Output of a DFT surrogate for real and hypothetical materials (not first-principles results)

Compound & Method & Remark & Result \\
\hline
α-Ge$_3$N$_4$(10$\bar{1}$0)/cation-ordered rock-salt Li$_3$NbO$_4$(110) interface & ML-r2SCAN+rVV10 with HSE06 band edges & - & conduction band step from Li$_3$NbO$_4$ to Ge$_3$N$_4$ 0.17 eV \\
tetragonal LaOF(100)/cubic SrS(100) interface & ML-r2SCAN+rVV10 with HSE06 band edges & - & conduction band step from SrS to LaOF 1.39 eV \\
Pmc21 InGaN2(100) [wurtzite (11-20)] on P-3m1 SrMg2As2(10-11) & ML-r2SCAN+rVV10 with HSE06 band edges & - & conduction band step from SrMg$_2$As$_2$ to InGaN$_2$ -1.01 eV \\
P2/c GdTaO4(11-1) on P63mc ZnS(10-10) & ML-r2SCAN+rVV10 with HSE06 band edges & 4f levels left out & conduction band step from ZnS to GdTaO$_4$ 0.13 eV \\
cubic Li$_2$Te(110)/cubic BAs(110) interface & ML-r2SCAN+rVV10 with HSE06 band edges & - & conduction band step from BAs to Li$_2$Te -0.15 eV \\
monoclinic ZrS$_3$(001)/cubic Rb$_2$O(110) interface & ML-r2SCAN+rVV10 with HSE06 band edges & - & conduction band step from Rb$_2$O to ZrS$_3$ -1.89 eV \\
monoclinic Bi$_2$O$_3$(10$\bar{1}$)/monoclinic Al$_2$O$_3$(100) interface & ML-r2SCAN+rVV10 with HSE06 band edges & - & conduction band step from Al$_2$O$_3$ to Bi$_2$O$_3$ -2.09 eV \\
orthorhombic GeAsSe(001)/orthorhombic LaBO$_3$(101) interface & ML-r2SCAN+rVV10 with HSE06 band edges & - & conduction band step from LaBO$_3$ to GeAsSe -3.81 eV \\
trigonal La$_2$O$_3$(0001)/cubic Ag$_2$O(110) interface, lattice match 2 & ML-r2SCAN+rVV10 with HSE06 band edges & - & conduction band step from Ag$_2$O to La$_2$O$_3$ 3.41 eV \\
anti-K2NiF4-type Ca$_4$Bi$_2$O(001)/rhombohedral InGaZnO$_4$(11$\bar{2}$0) interface & ML-r2SCAN+rVV10 with HSE06 band edges & - & conduction band step from InGaZnO$_4$ to Ca$_4$Bi$_2$O 1.45 eV \\
tetragonal Ga$_2$AsP(100) [zincblende (110)]/tetragonal SrTiN$_2$(001) interface & ML-r2SCAN+rVV10 with HSE06 band edges & - & conduction band step from SrTiN$_2$ to Ga$_2$AsP -0.27 eV \\
tetragonal LaCuOS(102)/B1 KF(100) interface, lattice match 2 & ML-r2SCAN+rVV10 with HSE06 band edges & - & conduction band step from KF to LaCuOS -0.57 eV \\
P63mc ZnO(11-20) on P-4m2 CdZnTe2(100) [zincblende (110)] & ML-r2SCAN+rVV10 with HSE06 band edges & - & conduction band step from CdZnTe$_2$ to ZnO -0.70 eV \\
P21/c Ba2TiO4(001) on Cmc21 Sr2Nb2O7(010) & ML-r2SCAN+rVV10 with HSE06 band edges & - & conduction band step from Sr$_2$Nb$_2$O$_7$ to Ba$_2$TiO$_4$ 2.82 eV \\
orthorhombic PdS$_2$(001)/hexagonal CdS(11$\bar{2}$0) interface, lattice match 3 & ML-r2SCAN+rVV10 with HSE06 band edges & - & conduction band step from CdS to PdS$_2$ -0.20 eV \\
hexagonal Si$_3$N$_4$(10$\bar{1}$0)/InSe(0001) [P6$_3$/mmc] interface & ML-r2SCAN+rVV10 with HSE06 band edges & - & conduction band step from InSe to Si$_3$N$_4$ 4.02 eV \\